Surrogate-model predictions for known or invented materials (not calculations):

* a-Si35.8Mg6.8O15.5N41.9: ML-r2SCAN+rVV10 (remark: a learned potential made the glass) elastic modulus 198 GPa
* amorphous As58Se29S13: ML-r2SCAN+rVV10 (remark: a learned potential made the glass) elastic modulus 18 GPa